Within ML-r2SCAN, orthorhombic SrAu2SiSe4 [C2221] is found to have an E_form of -0.8 eV/atom.